Surrogate-model predictions for materials that may not exist (not first-principles results):

monoclinic CdZnTeSe in Cc was studied in ML-HSE, where its predicted band gap E$_g$ equals 1.8 eV.

Within ML-HSE, rhombohedral NaCeMnWO$_6$ in R3m is found to have a predicted band gap E$_g$ of 2.3 eV.

Sc4Bi3Sn in P2/c was studied in ML-HSE, where its predicted band gap E$_g$ equals 0.0 eV.

Within ML-HSE, tetragonal ZnCdHg$_2$GeSe$_5$ in I-42m is found to have a predicted band gap E$_g$ of 0.6 eV.

Within ML-DD-RSH-CAM with spin-orbit coupling, hexagonal Dy$_2$MgP$_2$Au$_6$S$_{12}$ in P-6 (remark: 4f levels left out) is found to have a predicted band gap E$_g$ of 2.5 eV.

monoclinic MgSc$_2$ZrN$_4$ in P2/m was studied in ML-HSE, where its predicted band gap E$_g$ equals 1.3 eV.

Within an ML model of an optimally tuned hybrid with spin-orbit coupling, SrBe2Si2BAs3 in P-1 is found to have a predicted band gap E$_g$ of 0.8 eV.

Within ML-HSE, Ag2Li3ScO4 in C2/m is found to have a predicted band gap E$_g$ of 3.2 eV.